Calculated results with some random noise added

With approximate HSE, we obtain for the vacancy-vacancy pair (V(O)–V(Hf)) in ferroelectric orthorhombic HfO2 (remark: v_Hf–v_O(-4) may not be converged) a (3−/4−) charge transition level below the CBM of 0.65 eV.

With approximate HSE, we obtain for the germanium-germanium pair (Ge(Al)–Ge(Al)) in 2H-AlN (remark: the host may rearrange around Ge_Al–Ge_Al(-2)) a (0/2−) charge transition level below the CBM of 0.5 eV.